Machine-learning estimates, not calculations

## CuTe(001) on top of Au(100)
ML-estimated r²SCAN+rVV10 results
W_sep: 0.89 J m⁻²

## ThN(111) on top of YGa2(0001)
ML-estimated r²SCAN+rVV10 results
W_sep: 2.93 J m⁻²

## Pd7Se4(010) on top of TiNiSn(110)
ML-estimated r²SCAN+rVV10 results
remark: this method failed a lab check: work of separation
W_sep: 2.89 J m⁻²

## P63/mmc Sm(0001) on I-42m Cu2CdSnTe4(001)
ML-estimated r²SCAN+rVV10 results
remark: this method failed a lab check: work of separation
W_sep: 1.98 J m⁻²

## Fm-3m Pd(110) on I41/amd Sn(100)
ML-estimated r²SCAN+rVV10 results
W_sep: 3.48 J m⁻²

## Y3TaO7(100) on top of Na2PtO2(001)
ML-estimated r²SCAN+rVV10 results
W_sep: 1.6 J m⁻²

## ScAs(100) on top of V2Se9(110)
ML-estimated r²SCAN+rVV10 results
remark: this method failed a lab check: work of separation
W_sep: 0.45 J m⁻²

## I222 Ag2BaSnSe4(010) on P-421m BaS3(100)
ML-estimated r²SCAN+rVV10 results
W_sep: 0.49 J m⁻²

## body-centered cubic W(100) on top of BaZrO3(100)
ML-estimated r²SCAN+rVV10 results
remark: this method failed a lab check: work of separation
W_sep: 2.38 J m⁻²

## Cd(0001) on top of TiSi2(111) (C54 structure)
ML-estimated r²SCAN+rVV10 results
remark: this method has passed no lab check, and failed one on pairs that react
W_sep: 1.02 J m⁻²

## P63/mmc Na3Sb(0001) on Cmc21 Al4CO4(110)
ML-estimated r²SCAN+rVV10 results
W_sep: 1.1 J m⁻²

## Mo2C(111) on top of Sr(10-10)
ML-estimated r²SCAN+rVV10 results
W_sep: 2.26 J m⁻²

## YCu5(11-21) on top of TaGe2(10-11)
ML-estimated r²SCAN+rVV10 results
W_sep: 3.06 J m⁻²

## AgScO2(01-12) on top of Si(111)
ML-estimated r²SCAN+rVV10 results
W_sep: 1.8 J m⁻²

## Ir(001) on top of NbSi2(0001) (C40 structure)
ML-estimated r²SCAN+rVV10 results
remark: this method has passed no lab check, and failed one on pairs that react
W_sep: 5.42 J m⁻²

## TiW(110) [bcc (110)] on top of InSb(100)
ML-estimated r²SCAN+rVV10 results
remark: this method failed a lab check: work of separation
W_sep: 2.32 J m⁻²

## Fm-3m Co2FeSi(111) on Fm-3m LiF(100)
ML-estimated r²SCAN+rVV10 results
remark: this method failed a lab check: work of separation
W_sep: 0.52 J m⁻²

## HgIn(11-20) on top of Pt(111)
ML-estimated r²SCAN+rVV10 results
W_sep: 2.62 J m⁻²

## CoAl(111) on top of LaH2(111)
ML-estimated r²SCAN+rVV10 results
W_sep: 3.48 J m⁻²

## MnSb(10-11) on top of Sn(110)
ML-estimated r²SCAN+rVV10 results
W_sep: 1.48 J m⁻²

## Li2Se(110) on top of VFeSb(110)
ML-estimated r²SCAN+rVV10 results
W_sep: 1.48 J m⁻²

## Pd2Si(10-10) on top of CdAs2O6(10-11)
ML-estimated r²SCAN+rVV10 results
remark: this method failed a lab check: work of separation
W_sep: 1.67 J m⁻²

## NbIr(101) on top of hexagonal NbN(10-10)
ML-estimated r²SCAN+rVV10 results
W_sep: 3.44 J m⁻²

## ZrS(001) on top of KZnF3(110)
ML-estimated r²SCAN+rVV10 results
remark: this method failed a lab check: work of separation
W_sep: 0.76 J m⁻²